Surrogate-model predictions

compound	symmetry	case	method	result
β-gallium oxide	C2/m	complex formed by a N substitutional on O and a Si substitutional on O	ML-predicted HSE06	binding energy (positive if they attract) (N_O(0) + Si_O(+4) → N_O–Si_O(+4)) 1.57 eV
BN (boron nitride)	F4̄3m	complex formed by a K substitutional on B and an O substitutional on N	surrogate HSE06	binding energy (positive if they attract) (Fermi level at the valence band's top) 1.13 eV
monoclinic hafnium oxide	-	complex formed by a Be substitutional on Hf and a Nb substitutional on Hf	ML-predicted HSE06	binding energy (positive if they attract) (between neutral defects) 2.86 eV
C	Fd-3m	interstitial Cl next to interstitial H	ML-estimated HSE06	binding energy (positive if they attract) (Cl_i(0) + H_i(0) → Cl_i–H_i(0)) 2.97 eV
AlN (aluminum nitride)	-	complex formed by a Be substitutional on Al and interstitial N	ML-estimated HSE06	binding energy (positive if they attract) (between neutral defects) 2.89 eV
Si (silicon)	-	complex formed by Ag on a lattice site and a Cl interstitial	surrogate HSE06	binding energy (positive if they attract) (Ag_Si(-1) + Cl_i(+1) → Ag_Si–Cl_i(0)) 1.28 eV
θ-Al2O3	C2/m	Ta on Al's site next to interstitial H	ML-HSE06	binding energy (positive if they attract) (Ta_Al(+1) + H_i(-1) → Ta_Al–H_i(0)) 1.72 eV
4H-silicon carbide	-	complex formed by a Se substitutional on Si and a Si vacancy	ML-HSE06	binding energy (positive if they attract) (between neutral defects) 3.15 eV
zinc-blende GaAs	F-43m	Ta on Ga's site next to Ta on Ga's site	ML-estimated HSE06	binding energy (positive if they attract) (Ta_Ga(0) + Ta_Ga(0) → Ta_Ga–Ta_Ga(0)) 0.39 eV